Formula & Space group & Method & First-order pressure coefficient of the electronic gap [meV/GPa] \\
\hline
Sr$_3$Ca$_8$Mg$_4$Sn$_{15}$O$_{45}$ & P2$_1$/c & ML-r2SCAN meta-GGA & 54 \\
Eu$_2$Ge$_2$O$_7$ & Fd$\bar{3}$m & ML-r2SCAN meta-GGA & 7 \\
C28H22Cd3O20P4 & P-1 & ML-r²SCAN+rVV10 & -48 \\
Sb$_2$Se$_6$O$_{21}$ & P$\bar{1}$ & ML-r²SCAN+rVV10 & 13 \\
RbAuO$_2$ (rubidium gold oxide) & Cmcm & ML-r2SCAN meta-GGA & -6 \\
CsBaAs$_3$ (cesium barium arsenide) & C2/m & ML-r²SCAN+rVV10 & -18 \\
Ge$_{24}$H$_{20}$Br$_2$N$_2$O$_4$ & P$\bar{1}$ & ML-r²SCAN+rVV10 & -105 \\
MgCo$_3$Fe$_8$O$_{16}$ (magnesium cobalt iron oxide) & P$\bar{1}$ & ML-r²SCAN+U & -18 \\